Estimates for ideal, clean interfaces

1. hexagonal Tc (0001) covered by monoclinic TaAs<sub>2</sub> (20-1): ML-predicted r2SCAN+rVV10 work of separation W<sub>sep</sub> 3.21 J/m^2
2. rhombohedral RbHoSe<sub>2</sub> (0001) covered by TiSi<sub>2</sub> (001) (Fddd): ML-predicted r2SCAN+rVV10 (remark: this method failed a lab check: work of separation) work of separation W<sub>sep</sub> 0.28 J/m^2
3. R-3m KNdTe2(0001) on Fm-3m Li2Te(111): ML-predicted r2SCAN+rVV10 work of separation W<sub>sep</sub> 0.45 J/m^2
4. cubic DyH<sub>2</sub> (111) covered by fcc Al (110): ML-predicted r2SCAN+rVV10 work of separation W<sub>sep</sub> 1.4 J/m^2
5. trigonal SrZn<sub>2</sub>As<sub>2</sub> (10-11) covered by tetragonal AlInAs<sub>2</sub> (001) [zincblende (100)]: ML-predicted r2SCAN+rVV10 work of separation W<sub>sep</sub> 0.76 J/m^2
6. monoclinic Mg<sub>3</sub>P<sub>2</sub>O<sub>8</sub> (011) covered by orthorhombic NaAlF<sub>4</sub> (010): ML-predicted r2SCAN+rVV10 work of separation W<sub>sep</sub> 0.48 J/m^2
7. cubic Si (111) covered by cubic MgPd (111): ML-predicted r2SCAN+rVV10 (remark: this method failed a lab check: work of separation) work of separation W<sub>sep</sub> 2.91 J/m^2
8. Re (0001) coating on NbB (010): ML-predicted r2SCAN+rVV10 (remark: this method has passed no lab check, and failed one on pairs that react) work of separation W<sub>sep</sub> 4.85 J/m^2
9. I4/mmm ZrH2(112) on P41212 SiO2(001): ML-predicted r2SCAN+rVV10 (remark: this method failed a lab check: work of separation) work of separation W<sub>sep</sub> 2.25 J/m^2
10. P4/mmm CoPt(100) on R-3c Ni3C(01-12): ML-predicted r2SCAN+rVV10 work of separation W<sub>sep</sub> 3.84 J/m^2
11. cubic NaF (100) covered by cubic RuAl (110): ML-predicted r2SCAN+rVV10 (remark: this method failed a lab check: work of separation) work of separation W<sub>sep</sub> 0.37 J/m^2
12. fcc Al (111) covered by tetragonal Ti<sub>3</sub>Ge (110): ML-predicted r2SCAN+rVV10 work of separation W<sub>sep</sub> 2.74 J/m^2
13. P4/mmm FeNi(101) on P6/mmm SrAg5(0001): ML-predicted r2SCAN+rVV10 work of separation W<sub>sep</sub> 2.55 J/m^2
14. cubic Sc<sub>4</sub>C<sub>3</sub> (110) covered by TiO<sub>2</sub> (101) (I4<sub>1</sub>/amd): ML-predicted r2SCAN+rVV10 work of separation W<sub>sep</sub> 2.48 J/m^2
15. rhombohedral RbLuO<sub>2</sub> (10-14) covered by orthorhombic RbO (011): ML-predicted r2SCAN+rVV10 work of separation W<sub>sep</sub> 0.34 J/m^2
16. trigonal MgBe<sub>2</sub>N<sub>2</sub> (0001) covered by tetragonal Hf<sub>2</sub>Si (101): ML-predicted r2SCAN+rVV10 (remark: this method failed a lab check: work of separation) work of separation W<sub>sep</sub> 1.47 J/m^2
17. cubic LaN (100) covered by cubic Ir (110): ML-predicted r2SCAN+rVV10 (remark: this method failed a lab check: work of separation) work of separation W<sub>sep</sub> 2.84 J/m^2
18. C2/m TaSb2(10-1) on P6/mmm LaZn5(11-21): ML-predicted r2SCAN+rVV10 work of separation W<sub>sep</sub> 1.62 J/m^2
19. hexagonal SrCuAs (10-10) covered by CsCl-type HoHg (100): ML-predicted r2SCAN+rVV10 (remark: this method failed a lab check: work of separation) work of separation W<sub>sep</sub> 1.87 J/m^2
20. hexagonal Dy (10-11) covered by cubic AcH<sub>2</sub> (111): ML-predicted r2SCAN+rVV10 work of separation W<sub>sep</sub> 1.47 J/m^2
21. cubic Ca<sub>3</sub>SnO (110) covered by orthorhombic ScAlN<sub>2</sub> (010) [wurtzite (10-10)]: ML-predicted r2SCAN+rVV10 work of separation W<sub>sep</sub> 1.44 J/m^2
22. tetragonal Sr<sub>4</sub>As<sub>2</sub>O (101) covered by orthorhombic RuGa<sub>2</sub> (001): ML-predicted r2SCAN+rVV10 work of separation W<sub>sep</sub> 1.45 J/m^2
23. rock-salt NdSb (100) covered by cubic Pd<sub>13</sub>Te<sub>3</sub> (100): ML-predicted r2SCAN+rVV10 work of separation W<sub>sep</sub> 2.25 J/m^2
24. tetragonal Ta<sub>2</sub>Si (211) covered by tetragonal Hf<sub>3</sub>Si<sub>2</sub> (111): ML-predicted r2SCAN+rVV10 work of separation W<sub>sep</sub> 4.01 J/m^2
25. hexagonal Nb<sub>2</sub>AlC (0001) covered by tetragonal MoSi<sub>2</sub> (110): ML-predicted r2SCAN+rVV10 work of separation W<sub>sep</sub> 4.96 J/m^2
26. orthorhombic Cs<sub>2</sub>S<sub>3</sub> (010) covered by β-In<sub>2</sub>S<sub>3</sub> (001): ML-predicted r2SCAN+rVV10 work of separation W<sub>sep</sub> 0.66 J/m^2
27. orthorhombic AlGaN<sub>2</sub> (100) [wurtzite (11-20)] covered by cubic PdCu<sub>3</sub> (100): ML-predicted r2SCAN+rVV10 (remark: this method failed a lab check: work of separation) work of separation W<sub>sep</sub> 2.09 J/m^2
28. cubic SrF<sub>2</sub> (111) covered by trigonal Ge<sub>2</sub>Sb<sub>2</sub>Te<sub>5</sub> (0001): ML-predicted r2SCAN+rVV10 work of separation W<sub>sep</sub> 0.28 J/m^2
29. orthorhombic Ca<sub>2</sub>SiO<sub>4</sub> (100) covered by trigonal SrZn<sub>2</sub>P<sub>2</sub> (10-11): ML-predicted r2SCAN+rVV10 work of separation W<sub>sep</sub> 0.82 J/m^2
30. P63/mmc Sc2O2S(0001) on R-3m KTbS2(10-14): ML-predicted r2SCAN+rVV10 work of separation W<sub>sep</sub> 0.46 J/m^2
31. rhombohedral RbLaO<sub>2</sub> (0001) covered by cubic ZrRu (100): ML-predicted r2SCAN+rVV10 (remark: this method failed a lab check: work of separation) work of separation W<sub>sep</sub> 0.52 J/m^2
32. body-centered tetragonal In (110) covered by cubic CoSi<sub>2</sub> (111): ML-predicted r2SCAN+rVV10 work of separation W<sub>sep</sub> 1.86 J/m^2